Output of a DFT surrogate for materials that may not exist (not first-principles results)

Calculations on an AlAs0.875Sb0.125/Hg0.1875Zn0.8125S0.5Se0.5 heterostructure on InP(001) with ML-HSE06+SOC (remark: this method failed a lab check) yield a hole barrier from the first layer into the second of 0.6 eV.
Calculations on a Hg0.0625Cd0.0625Mg0.875S/MgS heterostructure on Zn0.575Cd0.425Se(110) with ML-HSE06+SOC (remark: this method failed a lab check) yield a hole barrier from the first layer into the second of 0.3 eV.
With ML-HSE06+SOC, we obtain for a GaP/In0.1875Ga0.8125As0.5P0.5 heterostructure on GaAs(001) (remark: this method failed a lab check) a hole barrier from the first layer into the second of -0.1 eV.
Calculations on Al0.375Ga0.625As0.875P0.125/InP0.6875Sb0.3125 on GaSb(110) with ML-HSE06+SOC (remark: this method failed a lab check) yield a hole barrier from the first layer into the second of 0.0 eV.
With ML-HSE06+SOC, we obtain for In0.5625Al0.4375As/In0.5Al0.5P on InAs0.8125Sb0.1875(001) (remark: this method failed a lab check) a hole barrier from the first layer into the second of 0.2 eV.
Calculations on a Ge/Sn0.3125Ge0.6875 heterostructure on GaAs(001) with ML-HSE06+SOC (remark: this method failed a lab check) yield a hole barrier from the first layer into the second of -0.3 eV.
With ML-HSE06+SOC, we obtain for a Cd0.0625Mg0.9375S/Al0.1875Ga0.8125As0.5P0.375Sb0.125 heterostructure on AlAs0.875Sb0.125(110) (remark: this method failed a lab check) a hole barrier from the first layer into the second of -2.4 eV.
Calculations on an In0.4375Ga0.5625As0.9375Sb0.0625/InP heterostructure on GaSb(001) with ML-HSE06+SOC (remark: this method failed a lab check) yield a hole barrier from the first layer into the second of 0.5 eV.
With ML-HSE06+SOC, we obtain for a Si0.6875Ge0.3125/MgS0.875Te0.125 heterostructure on Si0.5Ge0.5(001) (remark: this method failed a lab check) a hole barrier from the first layer into the second of 1.5 eV.
With ML-HSE06+SOC, we obtain for In0.0625Ga0.9375As/GaAs0.8125P0.1875 on GaAs(110) (remark: this method failed a lab check) a hole barrier from the first layer into the second of 0.1 eV.
Calculations on an AlSb/In0.5625Ga0.4375As0.5625Sb0.4375 heterostructure on GaSb(001) with ML-HSE06+SOC (remark: this method failed a lab check) yield a hole barrier from the first layer into the second of -0.2 eV.
Calculations on an Al0.1875Ga0.8125P0.875Sb0.125/In0.125Al0.4375Ga0.4375P heterostructure on InP(110) with ML-HSE06+SOC (remark: this method failed a lab check) yield a hole barrier from the first layer into the second of 0.4 eV.
Calculations on an AlAs0.5625P0.4375/In0.625Al0.125Ga0.25As0.25P0.75 heterostructure on GaAs(001) with ML-HSE06+SOC (remark: this method failed a lab check) yield a hole barrier from the first layer into the second of -0.4 eV.
Calculations on an In0.5Ga0.5As/InAs heterostructure on InP(001) with ML-HSE06+SOC (remark: this method failed a lab check) yield a hole barrier from the first layer into the second of -0.1 eV.
With ML-HSE06+SOC, we obtain for an InAs0.75P0.25/In0.75Al0.25P heterostructure on GaAs(001) (remark: this method failed a lab check) a hole barrier from the first layer into the second of 0.7 eV.
With ML-HSE06+SOC, we obtain for an In0.6875Ga0.3125As/GaSb heterostructure on GaAs(001) (remark: this method failed a lab check) a hole barrier from the first layer into the second of -0.9 eV.